Estimated by a model fitted to DFT

Compound & Symmetry & Case & Functional & Remark & Result \\
\hline
fluorite-type nickel disilicide & - & F hopping between interstitial positions & estimated r2SCAN & - & migration barrier 0.71 eV \\
diamond cubic silicon & No. 227 & complex formed by an interstitial vanadium atom and an interstitial N atom & ML-HSE06 & shallow levels aren't counted & ε(+/0) − E_v 0.7 eV \\
zinc-blende gallium arsenide & - & diffusion of As-site C via As vacancies, q=+2 & surrogate r2SCAN & - & migration barrier 2.18 eV \\
monoclinic HfO2 & P21/c & Ca on Hf's site next to Re on Hf's site & ML-HSE06 & shallow levels aren't counted & ε(2-/3-) − E_v 5.31 eV \\
4H-silicon carbide & No. 186 & Mo–Al complex (MoC–AlC) & surrogate HSE06 & shallow levels aren't counted & E_c − ε(0/-) 0.54 eV \\
alpha-Al2O3 & R-3c & Ca on Al's site next to Nb on Al's site & estimated HSE06 & shallow levels aren't counted & ε(-/2-) − E_v 7.47 eV \\
monoclinic ZrO2 & P21/c & Ba on Zr's site next to Mn on Zr's site & ML-predicted HSE06 & - & binding energy of the complex for Ba_Zr′′ + Mn_Zr′′ → (Ba_Zr-Mn_Zr)′′′′ (> 0 is attractive) -0.51 eV \\
bixbyite In2O3 & Ia-3 & Ca on In's site next to interstitial F & surrogate HSE06 & shallow levels aren't counted & ε(0/-) − E_v 0.9 eV \\